Estimates, from a fitted model

# ML-estimated band gap energy [electronvolts]; ML-estimated enthalpy of formation from the elements [eV/at.]; ML-estimated volume per atom [Å³]; ML-estimated bulk modulus [GPa]; ML-estimated tensile modulus [GPa]
Ba2ScAlTe5: 1.3 -1.48 33.9 32 44.3
Rb0.3Na0.7ZnSb: 0.52 -0.40 27.0 27 36.4
CdGaAsO (R3m): 1.2 -0.95 19.18 80 84
Cs1.7Rb0.3Cd3Te4: 2.3 -0.80 37.6 18 23.8
Ga2GePb0.3Sr0.7Se6: 2.2 -0.84 26.2 36 48.3
KLiMn3Se4: 2.2 -1.04 24.8 26 30.7
CsTaW0.3Mo0.7O6: 3.3 -2.54 16.07 79 106
Sb2Se1.23S1.77 (Pnma): 1.4 -0.27 25.5 28 36.7
Au0.05Na1.95CdZn3Al2Se8: 2.8 -1.01 24.8 45 46.1
Si1.9Sn0.1Bi: 0.38 0.10 24.3 56 72
Ag5ReO6: 1.5 -0.73 14.20 67 50.1
Ni2Ge0.7Si0.3O4: 4.0 -1.77 9.83 200 220
SrAg2S1.6Te0.4: 1.7 -1.00 23.2 54 57
Li0.02Na1.98SnSi3O9: 5.8 -2.76 12.07 90 119
Ni2O8S3: 4.0 -1.32 12.14 48 82
ZnHg3Se1.8S0.2Cl4: 2.3 -0.81 26.8 27 27.9